ML estimates for real and hypothetical materials

With ML-HSE06+D3, we obtain for orthorhombic SbTeCl in Pnma an average volume per atom of 28.3 Å3/atom. Calculations on cubic Al$_4$Hf$_4$Er$_4$P in I$\bar{4}$3d with ML-r2SCAN+rVV10 yield an average volume per atom of 21.9 Å3/atom.